Output of a DFT surrogate for possibly hypothetical materials

NaSr₂NiSi₂Ta₂O₁₂ (P4₂/n) by ML-HSE06 → estimated E_gap 1.30 eV
Tl(0001) on MgGa2O4(001) (spinel structure) by ML-r²SCAN+rVV10 with HSE06 band edges → barrier height Φ_Bn 1.06 eV
ZnH4C4O4 (P4/mmm) by ML-r2SCAN (remark: without LO-TO splitting) → highest Γ-point phonon frequency 3188 cm^-1
amorphous La–Ge–Se (16 at.% La, 38 at.% Ge and 46 at.% Se) by ML-r2SCAN (remark: a learned potential made the glass) → dielectric constant κ (static) 22.8
RbSc3Te3 (P63/m) by ML-r²SCAN+rVV10 → modulus of elasticity in shear 15.2 GPa
amorphous Ge–Si–As–Sb–Se (8 at.% Ge, 6 at.% Si, 33 at.% As, 48 at.% Sb and 5 at.% Se) by ML-r²SCAN+D3 (remark: a learned potential made the glass) → estimated electronic gap not counting tail states 1.10 eV
Co(0001) on Pd2Si(10−11) (Fe2P structure) by ML-r²SCAN+rVV10 (remark: this method failed a lab check) → separation work 3.10 J/m²
monolayer BiOCl on Pb(100) by ML-r²SCAN+rVV10 → unrelaxed work of adhesion 0.25 J/m²
rhombohedral CdCN₂(01-12) with a SnSe(010) (Cmcm) overlayer by ML-r²SCAN+rVV10 with HSE06 band edges → barrier height for holes going from the film to the substrate 1.20 eV
interface between CuAu(101) and fluorite-type NiSi₂(111) by ML-r²SCAN+rVV10 (remark: this method failed a lab check) → separation work 2.40 J/m²
monolayer phosphorene contacted by Bi(0001) by ML-r²SCAN+rVV10 → unrelaxed work of adhesion 0.36 J/m²
Ag₂MgSnSe₄(211) surface (I-4) by ML-r2SCAN → surface formation energy 0.46 J/m²
MgAlTlO4 (Imma) by ML-r2SCAN → effective mass (holes) 1.82 m_0
KTi₄Se₈ (R-3m) by ML-r2SCAN → bulk modulus B 23.1 GPa
TaAl₃ (I4/mmm), aluminum vacancy hopping, path: the easiest by ML-r²SCAN on a learned potential's paths → diffusion barrier 1.18 eV
amorphous Ga50Ta28Mg22 oxide by an ML model of a learned potential → mass density 5.27 g/cm^3
interface between Tl(0001) and rock salt-type LiCl(001) by ML-r²SCAN+rVV10 with HSE06 band edges → barrier height Φ_Bn 3.33 eV
Pb(SeH)I (P6₃mc) by ML-r²SCAN+rVV10 → formation energy -0.42 eV/atom
LiSc2O2N (Cmm2), Sc on O's site by ML-r²SCAN+rVV10 with HSE06 band edges (remark: further charges may be stable) → ε(+/0) − E_v 2.13 eV
BaCdO2 (Pnma) by ML-r²SCAN+rVV10 → modulus of elasticity in shear 42.4 GPa
Sc₄CuGa₃ (R-3m) by ML-r2SCAN → modulus of elasticity in shear 43.2 GPa
CsTlMnI₆ (P2₁/m) by ML-r²SCAN+U+rVV10 → effective mass (holes) 1.34 m_0
LiTi₂Al₂InPtRh₃ (R3) by ML-r2SCAN → estimated E_gap 0.00 eV
interface of AlAsSb (Sb fraction 0.5625) with CdMgS (Cd fraction 0.375) on a (001) InP substrate by ML-HSE06+SOC (remark: this method failed a lab check) → barrier height for holes going from the first layer to the second layer 2.10 eV